## a-(Al2O3)0.42(Sc2O3)0.35(Ga2O3)0.23
ML-r2SCAN meta-GGA results
remark: a learned potential made the glass
energy of formation: -3.10 eV atom⁻¹

## a-Si0.66Ti0.19La0.15O1.424N0.334
ML-r2SCAN meta-GGA results
remark: a learned potential made the glass
energy of formation: -2.68 eV atom⁻¹

## a-Si6Sb18Se76 (at.%)
ML-r2SCAN+D3 results
remark: a learned potential made the glass
energy of formation: -0.11 eV atom⁻¹

## a-(SiO2)0.824(La2O3)0.106(Al2O3)0.071
ML-r2SCAN meta-GGA results
remark: a learned potential made the glass
energy of formation: -3.09 eV atom⁻¹

## a-Mg0.57La0.23Sc0.2O1.041N0.116
ML-r2SCAN meta-GGA results
remark: a learned potential made the glass
energy of formation: -2.85 eV atom⁻¹

## a-Ga26Si11As19Te17S27 (at.%)
ML-r2SCAN+D3 results
remark: a learned potential made the glass
energy of formation: -0.35 eV atom⁻¹

## amorphous Ge36Sb21Se43
ML-r2SCAN+D3 results
remark: a learned potential made the glass
energy of formation: -0.07 eV atom⁻¹

## amorphous S58Al42 oxynitride with 27% N
ML-r2SCAN meta-GGA results
remark: a learned potential made the glass
energy of formation: -2.08 eV atom⁻¹

## amorphous Al79La8Y7Si6 oxide
ML-r2SCAN meta-GGA results
remark: a learned potential made the glass
energy of formation: -3.22 eV atom⁻¹

## amorphous Sb28Al21Se11Te40
ML-r2SCAN+D3 results
remark: a learned potential made the glass
energy of formation: -0.27 eV atom⁻¹

## a-Ge10Si16Te41Se33 (at.%)
ML-r2SCAN+D3 results
remark: a learned potential made the glass
energy of formation: -0.12 eV atom⁻¹

## amorphous Ta46Si28Al26 oxide
ML-r2SCAN meta-GGA results
remark: a learned potential made the glass
energy of formation: -2.97 eV atom⁻¹

## a-Ga3Si11Te17S69 (at.%)
ML-r2SCAN+D3 results
remark: a learned potential made the glass
energy of formation: -0.18 eV atom⁻¹

## amorphous As20Te80
ML-r2SCAN+D3 results
remark: a learned potential made the glass
energy of formation: 0.12 eV atom⁻¹

## a-Ge24As7Sb8Te21Se40 (at.%)
ML-r2SCAN+D3 results
remark: a learned potential made the glass
energy of formation: -0.07 eV atom⁻¹

## a-Si36S64 (at.%)
ML-r2SCAN+D3 results
remark: a learned potential made the glass
energy of formation: -0.61 eV atom⁻¹

## a-Ga10Ge5Te62Se23 (at.%)
ML-r2SCAN+D3 results
remark: a learned potential made the glass
energy of formation: -0.06 eV atom⁻¹

## a-(SiO2)0.52(SrO)0.38(TiO2)0.1
ML-r2SCAN meta-GGA results
remark: a learned potential made the glass
energy of formation: -3.13 eV atom⁻¹

## a-(SiO2)0.8(Y2O3)0.081(MgO)0.119
ML-r2SCAN meta-GGA results
remark: a learned potential made the glass
energy of formation: -3.04 eV atom⁻¹

## amorphous Ta61Si26Mg9Ti4 oxide
ML-r2SCAN meta-GGA results
remark: a learned potential made the glass
energy of formation: -2.93 eV atom⁻¹

## a-Si0.73Al0.22Ti0.05O1.672N0.145
ML-r2SCAN meta-GGA results
remark: a learned potential made the glass
energy of formation: -2.78 eV atom⁻¹

## a-Si9As12Te46Se33 (at.%)
ML-r2SCAN+D3 results
remark: a learned potential made the glass
energy of formation: -0.01 eV atom⁻¹

## a-(TiO2)0.63(SiO2)0.37
ML-r2SCAN meta-GGA results
remark: a learned potential made the glass
energy of formation: -2.92 eV atom⁻¹

## a-Al13Sb29Te58 (at.%)
ML-r2SCAN+D3 results
remark: a learned potential made the glass
energy of formation: -0.13 eV atom⁻¹